Estimated by a model fitted to DFT

CrB-structured TaB (111) covered by Ca (111) was studied in ML-estimated r2SCAN+rVV10 (remark: this method has passed no lab check, and failed one on pairs that react), where its interface separation energy equals 2.41 J m-2.
Within ML-estimated r2SCAN+rVV10, cubic BAs (110) with a cubic ZrRu (100) overlayer (remark: this method failed a lab check: work of separation) is found to have a work of separation per unit area of 3.55 J m-2.
NaCl-type TbN (100) with a CrB-type TaB (010) overlayer was studied in ML-estimated r2SCAN+rVV10 (remark: this method failed a lab check: work of separation), where its work of separation per unit area equals 2.95 J m-2.
Within ML-estimated r2SCAN+rVV10, anti-K2NiF4-type Ca₄P₂O (110) with a rhombohedral Y₂C (0001) overlayer (remark: this method failed a lab check: work of separation) is found to have a work of separation per unit area of 0.64 J m-2.
Within ML-estimated r2SCAN+rVV10, tetragonal ZrSiS (001) with a cubic Ca (100) overlayer is found to have a work of separation per unit area of 1.37 J m-2.
cubic NiMnSb (100) with a tetragonal Zr₂Si (101) overlayer was studied in ML-estimated r2SCAN+rVV10, where its work of separation per unit area equals 3.54 J m-2.
hexagonal YCuO₂ (112̄2) with a 3C-Ag (110) overlayer was studied in ML-estimated r2SCAN+rVV10 (remark: this method failed a lab check: work of separation), where its work of separation per unit area equals 1.02 J m-2.
face-centered cubic Th (111) with a CrB-type NiB (010) overlayer was studied in ML-estimated r2SCAN+rVV10, where its work of separation per unit area equals 3.49 J m-2.
Within ML-estimated r2SCAN+rVV10, P63/mmc Mg(0001) on P-31m Ta2N(0001) is found to have a work of separation per unit area of 3.22 J m-2.
orthorhombic GaO₂H (100) with a cubic ZnS (111)A overlayer was studied in ML-estimated r2SCAN+rVV10, where its work of separation per unit area equals 0.38 J m-2.
hexagonal Ru₇B₃ (112̄0) with a trigonal Co₂AlSi₂ (112̄0) overlayer was studied in ML-estimated r2SCAN+rVV10, where its work of separation per unit area equals 4.55 J m-2.
orthorhombic ZrGeTe₄ (010) with an antifluorite Na₂O (110) overlayer was studied in ML-estimated r2SCAN+rVV10, where its work of separation per unit area equals 0.55 J m-2.
α-V₃S (100) with an orthorhombic ZrPtGe (001) overlayer was studied in ML-estimated r2SCAN+rVV10, where its work of separation per unit area equals 3.38 J m-2.
tetragonal AgInSe₂ (101) with a trigonal Te (101̄0) overlayer was studied in ML-estimated r2SCAN+rVV10, where its work of separation per unit area equals 0.32 J m-2.
rhombohedral ScBO₃ (101̄4) with a monoclinic MgWO₄ (110) overlayer was studied in ML-estimated r2SCAN+rVV10, where its work of separation per unit area equals 1.8 J m-2.
tetragonal ZnP₂ (001) with a cubic Nb₃Al₂C (100) overlayer was studied in ML-estimated r2SCAN+rVV10 (remark: this method failed a lab check: work of separation), where its work of separation per unit area equals 2.14 J m-2.
Within ML-estimated r2SCAN+rVV10, Pm-3m NiAl(110) on Fd-3m Bi2Ir2O7(100) is found to have a work of separation per unit area of 1.66 J m-2.
P6/mmm AlB2(10-11) on F-43m LiAlGe(110) was studied in ML-estimated r2SCAN+rVV10 (remark: this method failed a lab check: work of separation), where its work of separation per unit area equals 1.55 J m-2.
CsCl-type HoRh (111) with a rhombohedral Y₂C (0001) overlayer was studied in ML-estimated r2SCAN+rVV10, where its work of separation per unit area equals 2.61 J m-2.
orthorhombic ZnSiN₂ (100) with a face-centered cubic Pt (100) overlayer was studied in ML-estimated r2SCAN+rVV10 (remark: this method failed a lab check: work of separation), where its work of separation per unit area equals 2.63 J m-2.
anti-K2NiF4-type Ca₄Bi₂O (001) with a D03 LaMg₃ (100) overlayer was studied in ML-estimated r2SCAN+rVV10 (remark: this method failed a lab check: work of separation), where its work of separation per unit area equals 0.77 J m-2.
Within ML-estimated r2SCAN+rVV10, P63/mmc Hf(0001) on Fm-3m RbF(100) (remark: this method failed a lab check: work of separation) is found to have a work of separation per unit area of 0.82 J m-2.
Within ML-estimated r2SCAN+rVV10, CaFe2O4-type SrY₂O₄ (100) with a tetragonal Ba₂CaWO₆ (101) overlayer is found to have a work of separation per unit area of 1.16 J m-2.
orthorhombic Pd₂B (101) with a cubic Fe (110) overlayer was studied in ML-estimated r2SCAN+rVV10, where its work of separation per unit area equals 4.19 J m-2.